Wherever a method is named below, the value is a machine-learned estimate of what it would give, not a calculation or measurement. Some random noise has been added.

Note that the ML-estimated HSE06 pair binding energy (neutral defects, > 0 is attractive) for the Sc_Si-Mnᵢ associate in zinc-blende Si₀.₅Ge₀.₅ (F4̄3m, ordered alloy phase) is 2.0 eV.
Using ML-estimated r2SCAN, we find that the relaxed film-substrate work of separation for Cd(0001) on polar orthorhombic hafnia-type HfO2(110) with a sheet density of 4.1e14 fluorine atoms per cm² where the two meet (remark: not checked against measurements) is 1.5 J/m².
For C on N's site next to interstitial Pt in BN (F-43m), the ML-estimated HSE06 E_bind for neutral defects (> 0 is attractive) is 5.4 eV.
ML-estimated r2SCAN | one chlorine atom in an interstitial position at the interface that Si(111) forms with BaGe (remark: an idealized interface) | interfacial dopant segregation energy | -6.2 eV
With the ML-estimated r2SCAN functional, the energy of segregation (dopant at the optimal interface site minus dopant in the semiconductor) for the Mo3Ge/Si(110) heterointerface hosting indium on a host lattice site (remark: an idealized interface) works out to about -1.02 eV.
The ML-estimated r2SCAN functional places the segregation energy (energy change on moving the dopant from inside the semiconductor to its most stable interface site) for interstitial tungsten at the junction of C49-TiSi2 and SiGe(110) (remark: an idealized interface) at -2.56 eV.
